At the ML-r2SCAN with HSE06 band edges level, a N-for-O substitution (NO) in RuMg3O5 (space group Cmc21, no. 36) (optimal growth conditions for forming the defect) (remark: further charges may be stable) shows a formation energy with Fermi level in mid gap of 2.78 eV. At the ML-r2SCAN with HSE06 band edges level, an As-for-P substitution (AsP) in PdP2 (space group C2/c, no. 15) (optimal growth conditions for forming the defect) (remark: further charges may be stable) shows a formation energy with Fermi level in mid gap of 0.11 eV. According to an ML model of the study of a defect (r2SCAN, against HSE06's band edges), interstitial Ba (Ba_i) in HfBeN2 (space group Pmmm, no. 47) (remark: further charges may be stable) has a defect's formation energy in mid-gap, under the growth that favours it of 7.02 eV. At the ML model of the study of a defect (r2SCAN+rVV10, against HSE06's band edges) level, interstitial H (H_i) in Pb2SbI (space group R-3m, no. 166) (remark: further charges may be stable) shows a defect's formation energy in mid-gap, under the growth that favours it of 1.46 eV. At the ML-r2SCAN+rVV10 with HSE06 band edges level, a S vacancy (VS) in CuNpBaS4 (space group P-421m, no. 113) (optimal growth conditions for forming the defect) (remark: further charges may be stable) shows a formation energy with Fermi level in mid gap of 1.17 eV. At the ML-r2SCAN with HSE06 band edges level, a Na-for-Ba substitution (NaBa) in Zr2BaF10 (space group C2/c, no. 15) (optimal growth conditions for forming the defect) (remark: further charges may be stable) shows a formation energy with Fermi level in mid gap of -0.45 eV. At the ML-r2SCAN with HSE06 band edges level, Si on Mo's site in Cr2Mo3O12 (space group R-3) (in the growth that favours it most) (remark: further charges may be stable) shows a formation energy with Fermi level in mid gap of 2.67 eV. At the ML-r2SCAN with HSE06 band edges level, a N-for-Si substitution (NSi) in Mg2GeSiAs4 (space group I-4, no. 82) (optimal growth conditions for forming the defect) (remark: further charges may be stable) shows a formation energy with Fermi level in mid gap of 3.50 eV.